formula  symmetry  theory  bulk resistivity at room temperature [micro-ohm cm]
Cu2La3C3  P2/m  ML-r2SCAN  68
Ca3Pd4  R-3  ML-r2SCAN  15.2
NiHoB4  I4/mmm  ML-r2SCAN  35.2
TiCN2  P6/mmm  ML-PBEsol  43.7
Ni3La2Si  P63/mmc  ML-PBEsol  66
Y4SnPdRh3  C2/c  ML-PBEsol  60
Ta6Pu5Ni  C2/m  ML-r2SCAN  140
Zr5Fe10SiGe2  P4/nmm  ML-r2SCAN  78
Mn3HfN4  Pm-3m  ML-PBEsol+SOC  44.7
Rh3Mo5  I4/mcm  ML-r2SCAN  47
Ru2NiCu2Co4  R3m  ML-r2SCAN  16.1
Sc5Ge2Te2  Cmce  ML-r2SCAN  115
BaLa2Cu3Ni3  R-3m  ML-PBEsol  40.6
AgSc2  I4/mmm  ML-PBEsol+SOC  32.4
Ag2La  Cmmm  ML-PBEsol+SOC  32.8
VGd3  Fm-3m  ML-PBEsol  105
SnMoV2  P4/mmm  ML-PBEsol  43.3
Mg3MoV3  Cmmm  ML-r2SCAN  33.2
HoAu2Pb  Fm-3m  ML-r2SCAN  22.4
Zr2MgH6  P-3m1  ML-r2SCAN  31.3
Au2Pd4CuIn  P-1  ML-r2SCAN  4.8
CoSnGeIrPd10  P4/mmm  ML-r2SCAN  30.0
Y3Zn2Ga3Cu8Rh2  I4/mmm  ML-r2SCAN  27.7
HfY4N5  I4  ML-r2SCAN  19.4